Estimated by a model fitted to DFT

| compound | method | remark | work of interfacial separation [J m⁻²] |
|---|---|---|---|
| Fm-3m Ag(110) on P6422 TaSi2(0001) | ML-predicted r2SCAN+rVV10 | - | 2.3 |
| ZrTe(101̄1)/MgH₂(110) | ML-predicted r2SCAN+rVV10 | this method failed a lab check: work of separation | 1.46 |
| Ir₂P(100)/ZnSiAs₂(100) | ML-predicted r2SCAN+rVV10 | this method failed a lab check: work of separation | 3.35 |
| PdGa(100)/AgSbF₆(100) | ML-predicted r2SCAN+rVV10 | this method failed a lab check: work of separation | 1.09 |
| P-421c Pd4S(100) on I41/amd Zr9S2(101) | ML-predicted r2SCAN+rVV10 | - | 4.71 |
| Ta₅N₆(101̄0)/Au(100) | ML-predicted r2SCAN+rVV10 | - | 3.1 |
| Pm-3m ScAl3(100) on Fm-3m KH(100) | ML-predicted r2SCAN+rVV10 | this method failed a lab check: work of separation | 0.64 |
| YSF(101̄0)/RbH(100) | ML-predicted r2SCAN+rVV10 | - | 0.44 |
| Fm-3m Ir2P(110) on P6/mmm HfB2(0001) | ML-predicted r2SCAN+rVV10 | - | 5.76 |
| Co₂FeAl(100)/Ba₃SnO(100) | ML-predicted r2SCAN+rVV10 | - | 2.37 |
| P-6m2 NbN(10-10) on Pnma Cs2S(101) | ML-predicted r2SCAN+rVV10 | this method failed a lab check: work of separation | 0.56 |
| Rh(111)/BaZnO₂(0001) | ML-predicted r2SCAN+rVV10 | this method failed a lab check: work of separation | 1.12 |